Machine-learning estimates for materials that may not exist (not simulated directly).

RbSr2IO6 (space group R-3), arsenic on the oxygen site
functional: an ML model of the study of a defect (r2SCAN, against HSE06's band edges)
remark: further charges may be stable
defect formation energy at mid-gap under the most favorable growth conditions: 6.81 eV

AgCdInSe3 (space group Cm), thulium on the cadmium site, in the growth that favours it most
functional: ML-r2SCAN+rVV10 with HSE06 band edges
remark: further charges may be stable
formation energy with the Fermi level at midgap: 1.15 eV